Predictions of a model fitted to DFT for real and hypothetical materials:

ML-r²SCAN + spin-orbit coupling run on Cs₂BiInCl₆ (P2₁/c) finished: band gap Eg including spin-orbit coupling (r2SCAN) = 0.67 eV
ML-r²SCAN + spin-orbit coupling run on CaNb₂N₄ (Cmcm) finished: band gap Eg including spin-orbit coupling (r2SCAN) = 0.45 eV
ML-r²SCAN + spin-orbit coupling run on AgBe₂AlTe₄ (I4̄) finished: band gap Eg including spin-orbit coupling (r2SCAN) = 1.90 eV
ML-r²SCAN + spin-orbit coupling run on RbHg₃F₇ (C2/m) finished: band gap Eg including spin-orbit coupling (r2SCAN) = 1.56 eV
ML-r²SCAN + spin-orbit coupling run on SrBSbAu₂Se₆ (P1̄) finished: band gap Eg including spin-orbit coupling (r2SCAN) = 0.88 eV
ML-r²SCAN + spin-orbit coupling run on ZrTi₃Si₂₈B₄₀ (Cc) finished: band gap Eg including spin-orbit coupling (r2SCAN) = 0.36 eV
ML-r²SCAN + spin-orbit coupling run on C₂Au₂N₆ (P2₁/c) finished: band gap Eg including spin-orbit coupling (r2SCAN) = 2.07 eV
ML-r²SCAN + spin-orbit coupling run on Te₁₂H₁₁N₃OW (P1̄) finished: band gap Eg including spin-orbit coupling (r2SCAN) = 0.57 eV
ML-r²SCAN + spin-orbit coupling run on MgMn(PO4)2 (C2/m) finished: band gap Eg including spin-orbit coupling (r2SCAN) = 1.64 eV
ML-r²SCAN + spin-orbit coupling run on Na₃HCl₂ (Cc) finished: band gap Eg including spin-orbit coupling (r2SCAN) = 4.90 eV
ML-r²SCAN + spin-orbit coupling run on C₁₈H₁₆Cl₄P₂Se₂ (P1̄) finished: band gap Eg including spin-orbit coupling (r2SCAN) = 2.74 eV
ML-r²SCAN + spin-orbit coupling run on Ca(BF4)2 (C2/c) finished: band gap Eg including spin-orbit coupling (r2SCAN) = 8.38 eV
ML-r²SCAN + spin-orbit coupling run on K2LiBN2 (C2/m) finished: band gap Eg including spin-orbit coupling (r2SCAN) = 3.07 eV
ML-r²SCAN + spin-orbit coupling run on BeAl₂Ge₂As₄ (P4̄2₁m) finished: band gap Eg including spin-orbit coupling (r2SCAN) = 0.54 eV
ML-r²SCAN + spin-orbit coupling run on GaBiO3 (Pna21) finished: band gap Eg including spin-orbit coupling (r2SCAN) = 3.19 eV
ML-r²SCAN + spin-orbit coupling run on Cs₂RbTlF₆ (P2₁/c) finished: band gap Eg including spin-orbit coupling (r2SCAN) = 4.48 eV